Estimates for ideal, clean interfaces

LaCuOS(001)/Si(100) stack / ML-predicted r2SCAN+rVV10 / work of separation per unit area 2.5 J m-2